Properties predicted by machine learning for real and hypothetical materials (not first-principles results).

crystal & space group & system & theory & result \\
\hline
orthorhombic Al3ZrY5Si6 & Cmmm & (010) surface plane & ML-DFT-r2SCAN & vacuum work function 3.6 eV \\
orthorhombic Ca6Hf & Pnnm & - & ML-DFT-r2SCAN & heat of formation 0.1 eV per atom \\
cubic ReCs2Br6 & Fm-3m & - & ML-r²SCAN+rVV10 & heat of formation -1.3 eV per atom \\
rhombohedral Os2PbO2Br6 & R3m & - & ML-r²SCAN+rVV10 & hole effective mass 1.0 m0 \\
Y2Ti3O9 & Pna21 & - & ML-r²SCAN and r²SCAN+rVV10 & ε(0) 54 \\
monoclinic Ta3ScC2O3 & Cm & - & ML-DFT-r2SCAN & heat of formation -2.0 eV per atom \\
tetragonal Cd2ZnLi6Si3S12 & I-4 & - & ML-DFT-PBEsol & bulk modulus B0 44 GPa \\
rhombohedral ZrLa2B6C3 & R-3m & (0001) surface plane & an ML model of the study of adsorption in HSE06 (starting from r²SCAN's structures) & adsorption energy E_ads of OH calculated with the HSE06 hybrid functional -2.2 eV \\